Estimated by a model fitted to DFT

* Al2O3 in R-3c, Au migration by the interstitial mechanism, corundum, charge +2: surrogate HSE06 migration barrier 1.92 eV